Throughout this document, values are a machine-learned model's estimates of what the named functional would produce, not calculations or measurements. Some random noise has been added.

[surrogate r2SCAN+rVV10] The interfacial work of separation (both surfaces relaxed, impurity retained by the one that binds it more strongly) for the TiN(001)/rock salt-type TaN(110) interface with 3.7 S atoms per square nanometre (remark: this method has passed no lab check, and failed one on pairs that react) is about 0.65 J/m².
The predicted work of separation for the Ag(111)/rutile-type GeO2(101) interface with S at a dose of 1.1e15 cm^-2 (remark: not checked against measurements), using surrogate r2SCAN, is about 0.0 J/m2.
We report the surrogate r2SCAN+rVV10 relaxed work of separation (impurity left on the energetically preferred surface) for the Pb(001)-on-N-ended Ti3AlN(001) (antiperovskite structure) interface carrying an amount of Cl equivalent to 0.73 ML (remark: this method has passed no lab check, and failed one on pairs that react) as 0.47 J/m2.
In the case of a film of Hf(0001) on baddeleyite-type HfO2(111) with O at 0.56 monolayer coverage at the interface (remark: not checked against measurements), the relaxed film-substrate work of separation from surrogate r2SCAN is 1.1 J/m2.
Within surrogate r2SCAN+rVV10, the separation energy per unit area (after relaxation, impurity kept on the side that minimizes the energy) for a layer of Pd(111) on a substrate of tungsten carbide-type MoC(10-10) with 1.3e15 atoms/cm² of S sandwiched between them (remark: this method has passed no lab check, and failed one on pairs that react) comes to 2.2 J/m².
Property: work of separation (relaxed, with the impurity staying on whichever surface gives the lower energy); system: Ag(111) bonded to Ti-ended Mn5Si3-type Ti5Si3(0001) with 0.14 ML of Si in between (remark: not checked against measurements); surrogate r2SCAN value: about 1.7 J/m2.
[surrogate r2SCAN+rVV10] The relaxed work of separation (impurity left on the energetically preferred surface) for Ag(111) deposited over a sheet density of 1.2e15 Mn atoms per cm² on tugarinovite-type MoO2(010) (remark: this method has passed no lab check, and failed one on pairs that react) is 2.6 J/m2.
Surrogate r2SCAN+rVV10 | a film of NiAl(110) on MoB(110) (α-MoB structure) with O at a dose of 1.3e15 cm^-2 at the interface (remark: this method has passed no lab check, and failed one on pairs that react) | relaxed work of adhesion | 0.83 J/m2
The separation energy per unit area (after relaxation, impurity kept on the side that minimizes the energy) for the Al(111)-on-B-ended aluminium diboride-type TaB2(0001) interface carrying C at an areal density of 5.2 nm^-2 (remark: not checked against measurements), according to surrogate r2SCAN, is 1.6 J/m2.
In this work, the interfacial work of separation for rhombohedral trifluoride-type AlF3(11-20) covered first with Al at a dose of 5.8e14 cm^-2 and then with Ni(111) (remark: not checked against measurements) at the surrogate r2SCAN level is 0.8 J/m2.
Based on surrogate r2SCAN, the relaxed work of separation (impurity left on the energetically preferred surface) for AgMg(110) bonded to CoSi2(111) (fluorite structure) with 1/2 ML of H in between (remark: not checked against measurements) is estimated at 1.2 J/m2.
When Ni(001) on LiGaO2(010) (β-NaFeO2 structure) with 13.1 C atoms per square nanometre between them (remark: this method failed a lab check: a work of adhesion's change between two substrates) is treated with surrogate r2SCAN+rVV10, the relaxed work of separation (cost per unit area of detaching the film, with the impurity on the more favourable face) is 1.5 J/m².
Density functional theory with surrogate r2SCAN puts the relaxed work of separation (cost per unit area of detaching the film, with the impurity on the more favourable face) for a film of Pb(111) on ZrO2(-111) (baddeleyite structure) with 6.8e14 atoms/cm² of Cl at the interface (remark: not checked against measurements) at 0.72 J/m2.
